Machine-learning estimates, not calculations

1. alpha-quartz SiO2 (P3221), Al on Si's site next to Ca on Si's site: ML-predicted HSE (remark: shallow levels aren't counted) transition level above valence band (-2/-3) 4.78 eV
2. A-La₂O₃, V_La–C_O center: surrogate HSE binding energy (positive if they attract) (C_O(+6) + v_La(-3) → C_O–v_La(+3)) 4.76 eV
3. Ge-I, Nᵢ–Sb_Ge center: ML-estimated HSE binding energy (positive if they attract) (Sb_Ge(+1) + N_i(0) → Sb_Ge–N_i(+1)) 0.21 eV
4. β-SiC, Hᵢ–S_C center: ML-predicted HSE binding energy (positive if they attract) (S_C(+2) + H_i(-1) → S_C–H_i(+1)) 1.44 eV
5. rutile TiO2 (P42/mnm), Al on Ti's site next to interstitial Cl: ML-estimated HSE (remark: shallow levels aren't counted) transition level above valence band (0/-1) 2.13 eV
6. bixbyite Y₂O₃, Mnᵢ–Al_Y center: ML-estimated HSE (remark: shallow levels aren't counted) transition level above valence band (0/-1) 4.92 eV
7. In2O3 (Ia-3), Sb migration by the vacancy mechanism, bixbyite, on In's site, paired with a vacancy of In, charge -1: ML-predicted r²SCAN migration barrier 2.81 eV
8. diamond cubic Si (No. 227), La_Si–Au_Si center: ML-HSE (remark: shallow levels aren't counted) transition level above valence band (0/-1) 0.9 eV
9. zinc-blende GaAs (F-43m), C on As's site next to W on Ga's site: surrogate HSE binding energy (positive if they attract) (Fermi level at the valence band's top) 0.89 eV
10. periclase (MgO), Naᵢ–Crᵢ center: ML-HSE binding energy (positive if they attract) (Cr_i(+1) + Na_i(+1) → Cr_i–Na_i(+2)) -0.29 eV
11. HfZrO₄ (No. 7), Sc_Hf–O_Hf center, atomically ordered alloy: ML-HSE binding energy (positive if they attract) (between neutral defects) 1.12 eV
12. monoclinic ZrO2 (P21/c), Mo on Zr's site next to W on Zr's site: ML-predicted HSE binding energy (positive if they attract) (Mo_Zr(+1) + W_Zr(+2) → Mo_Zr–W_Zr(+3)) -0.16 eV